# A fitted model's guesses for materials that may not exist (not simulated directly)

Calculations on NiCrSe4(100) surface in No. 12 with ML-r2SCAN+rVV10 yield a vacuum work function of 5.73 eV.

With ML-HSE06, we obtain for ordered LuBGa0.25Al1.75O6 in No. 88 (remark: without LO-TO splitting) a highest phonon wavenumber at q = 0 (without LO–TO splitting) of 1136 cm⁻¹.

Calculations on the (201) surface of Ni2Ru2Sn in P4/mbm with ML-RPBE yield an E_ads(N) from RPBE of -0.38 eV.

With ML-r²SCAN, we obtain for a neutral indium-site vacancy (VIn) in InZr5N4 in No. 194 (In-rich) an E_f of 2.49 eV.